A fitted model's guesses for materials that may not exist (not first-principles results)

[ML-DFT-r2SCAN] monoclinic C8H18N2O4 in C2/m, no. 12 (remark: without LO-TO splitting): highest Γ-point phonon frequency = 3245 cm^-1
[ML-DFT-r2SCAN] Hf2ZnAl3 in R-3m: formation energy = -0.49 eV atom⁻¹
[ML-DFT-HSE06] RuOF3 in P212121: estimated electronic band gap = 2.15 eV
[ML-DFT-r2SCAN] rhombohedral TbZr2Sc3SiP2 in R3m, no. 160: formation energy = -1.01 eV atom⁻¹
[ML-DFT-r2SCAN] rhombohedral Ba-Pd-Cd compound BaPd2Cd in R-3m, no. 166: intraband plasma frequency = 4.52 eV
[ML-r2SCAN+rVV10] cubic Ca3ZnSe4 (calcium zinc selenide) in Pm-3m, no. 221, (110)-oriented surface: γ_surf = 0.58 J m⁻²
[ML-DFT-r2SCAN] Ga0.48Si0.44P0.08O1.8 glass (remark: a learned potential made the glass): static k value = 6.29
[ML-r2SCAN+rVV10] monolayer GaS contacted by Bi(01-12): unrelaxed W_sep = 0.27 J m⁻²